Neural-network predictions for known or invented materials (not first-principles results)

GaN(100) [F-43m] on a LuNbO4(010) [C2/c] substrate
functional: ML-r²SCAN+rVV10 with HSE06 band edges
band offset VBM(film) − VBM(substrate): 1.76 eV

junction between β-AlGaO3 and β-Al1.5In0.5O3, strained to β-Al0.5In0.25Ga1.25O3 (010)
functional: an ML model of a dielectric-dependent hybrid + SOC
remark: this method failed a lab check
band offset CBM(second layer) − CBM(first layer): -0.26 eV

TiPt8 contact to AlN(000-1)
functional: ML-r²SCAN with HSE06 band edges
remark: this method failed a lab check
ΦBn: 2.63 eV

amorphous Co77Sc13Al10
functional: ML-DFT-r2SCAN
remark: a learned potential made the glass
E_form: -0.06 eV atom⁻¹

glassy Si0.78Co0.22 (ρ = 2.301 g/cm³)
functional: ML-r²SCAN+rVV10
remark: a learned potential made the glass
modulus of elasticity in tension: 130 GPa

Al5Co4Ta (No. 123)
functional: ML-DFT-r2SCAN
unscreened plasma frequency: 3.40 eV

Y2Sr2Se5 (No. 2), (011) face
functional: ML-r²SCAN+rVV10
E_vac − E_VBM: 5.44 eV

Sn7Ta (No. 123), Ta_Sn + Sn_Ta antisite pair, charge: 0
functional: ML-DFT-r2SCAN
formation energy of a close antisite pair: 2.20 eV

Ta2Ti2VCrC4 (P21/m), (10-2) surface
functional: an ML model of the study of adsorption in HSE06+D4 (starting from r²SCAN's structures)
HSE06-D4 adsorption energy of H2O: -1.13 eV

glassy silicon aluminum boron oxynitride (Si0.51Al0.33B0.16O0.702N0.702)
functional: ML-r²SCAN with HSE06's shift
remark: a learned potential made the glass; this method failed a lab check
estimated Tauc bandgap Eg: 5.09 eV

Zn5Au4Ta (No. 123)
functional: ML-DFT-r2SCAN
estimated electronic band gap: 0.00 eV

Ta2N(0001) [P-31m] deposited on ZrTe3(001) [P21/m]
functional: ML-r²SCAN+rVV10
remark: this method failed a lab check
work of separation: 2.43 J m-2

Cu2ZnGeSe4(001) [I-42m] on a BaO(100) [Fm-3m] substrate
functional: ML-r²SCAN+rVV10 with HSE06 band edges
band offset VBM(film) − VBM(substrate): 0.98 eV

Sb2Ge3O9 (P63/m), at 300 K
functional: ML-r²SCAN+rVV10
phonon thermal conductivity of the isotopically pure crystal: 1.74 W m-1 K-1

Os2ZnSiTe2Se2 (C2), (100) surface
functional: ML-r²SCAN+rVV10
E_vac − E_VBM: 4.83 eV

amorphous Ta49La39Se12 oxide
functional: ML-r²SCAN+rVV10
remark: a learned potential made the glass
gravimetric density: 6.93 g cm⁻³

Ag2CuZn3Y3 (No. 189)
functional: ML-DFT-r2SCAN
rigidity modulus: 25.0 GPa

LuSAG (Al3Sc2Lu3O12), Al_Sc + Sc_Al antisite pair, charge: 0
functional: ML-DFT-r2SCAN
formation energy of a close antisite pair: 0.99 eV

glassy W0.66La0.34O2.49
functional: ML-r²SCAN+rVV10
remark: a learned potential made the glass
gravimetric density: 6.08 g cm⁻³

CrB contact to diamond(111)
functional: ML-r²SCAN with HSE06 band edges
remark: this method failed a lab check
ΦBn: 4.31 eV

Ce2CuTeO6 (C2/m)
functional: ML-r²SCAN+U
remark: without LO-TO splitting
maximum zone-center phonon frequency (no LO-TO splitting): 644 cm⁻¹

H27C20N9O8 (I-4)
functional: ML-r²SCAN+rVV10
rigidity modulus: 6.5 GPa

Co (No. 225), tantalum dissolved at low concentration
functional: ML-DFT-r2SCAN
enthalpy of solution from the pure element: -0.28 eV

Ta5C3N3 (No. 162)
functional: ML-DFT-r2SCAN
estimated electronic band gap: 0.00 eV